Learned estimates of DFT results for materials that may not exist (not first-principles results).

* Na2HgI4 in I-4, (110) surface, from the bulk band edges: ML-DFT-HSE06 ionization potential (IP) 6.9 eV
* Mg2Nb2Co3Ru in Amm2, (231) surface: ML-DFT-r2SCAN surface energy σ 2.1 J/m2
* Cs3Rb7Ca9I24Cl4 in No. 2: ML-GW (G₀W₀@r2SCAN) predicted band gap 6.1 eV
* KY12Se16(-111) surface in No. 2: an ML model of the study of adsorption in HSE06 (starting from r2SCAN's structures) Ead of H using HSE06 0.1 eV
* Cs2BeI4 in No. 11: ML-r2SCAN+rVV10 predicted band gap 4.4 eV
* Pnma Ru4Si3(001) on P-3m1 La2O3(01-11): ML-r2SCAN+rVV10 with HSE06 band edges (remark: this method failed a lab check) n-type SBH 2.1 eV
* InAlN2 in No. 26, Sn at the In position (Sn_In): ML-DFT-HSE06 (remark: further charges may be stable) (+/0) charge transition level above the VBM 2.5 eV
* NaSbO3/Sr0.5Ca0.5TiO3 heterojunction on La0.5Y0.5AlO3(001): an ML model of a dielectric-dependent hybrid+SOC (remark: this method failed a lab check) conduction band step from the first layer to the second layer 1.0 eV
* NbFe14Ga in No. 65, neutral vacant Fe site (Va_Fe), Fe-rich growth conditions: ML-DFT-r2SCAN formation enthalpy 1.6 eV
* amorphous Si58Al21Y21 oxynitride with 24% N: ML-DFT-HSE06 (remark: a learned potential made the glass) predicted band gap including tail states 4.7 eV
* GaSiSe glass (atomic ratio Ga:Si:Se = 6:8:86): ML-r2SCAN+D3 (remark: a learned potential made the glass) form. energy -0.1 eV per atom
* C38H36 in No. 2: ML-DFT-r2SCAN mean linear CTE at room temperature 25 ×10⁻⁶ K⁻¹
* Mg2MnZnSe4 in No. 121, Al at the Mg position (Al_Mg), at the chemical potential limit most favorable to the defect: ML-r2SCAN+rVV10 with HSE06 band edges (remark: further charges may be stable) E_form (EF at midgap) -0.2 eV
* ML MoSSe (S side down) in contact with RuAl(110): ML-r2SCAN+rVV10 energy per unit area to separate the interface into unrelaxed slabs 1.6 J/m2
* KN3(001) (I4/mcm) contacted by PrMg(110) (Pm-3m): ML-r2SCAN+rVV10 with HSE06 band edges (remark: this method failed a lab check; 4f levels left out) n-type SBH 1.9 eV
* BC:H glass (20 at.% B, 76 at.% C and 4 at.% H, mass density 2.493 g cm⁻³): ML-r2SCAN+rVV10 (remark: a learned potential made the glass) energy of formation from the elements 0.5 eV per atom
* MnRhSn2(111) surface in No. 123: ML-r2SCAN+rVV10 WF 4.4 eV
* Zn–Ge–Si–Ga–O glass (31.9 at.% Zn, 6.7 at.% Ge, 3.5 at.% Si, 2.2 at.% Ga and 55.7 at.% O): ML-DFT-r2SCAN (remark: a learned potential made the glass) zero-frequency dielectric constant 11
* Ni(111) deposited on SnO(001): ML-r2SCAN+rVV10 with HSE06 band edges n-type SBH -0.2 eV
* NaCuSi3S7 in No. 144, Si vacancy diffusion, ion charge: 2, path: the easiest: ML-HSE06 on a learned potential's paths migration barrier 1.0 eV
* InAsTe glass (atomic ratio In:As:Te = 41:13:46): ML-r2SCAN+rVV10 (remark: a learned potential made the glass) ρ 5.8 g/cc
* amorphous Se70Mg22Al8 oxynitride with 40% N: ML-DFT-r2SCAN (remark: a learned potential made the glass) predicted band gap including tail states 2.3 eV
* amorphous Ho2Ge2O7 on 4H-SiC: ML-r2SCAN with hybrid band edges (remark: a learned potential made the glass; this method failed a lab check; 4f levels left out) ΔEc (insulator relative to the semiconductor) 0.2 eV
* Ag3PS4 (silver thiophosphate) in No. 31, neutral vacant S site (Va_S), S-rich growth conditions: ML-r2SCAN+rVV10 formation enthalpy 1.4 eV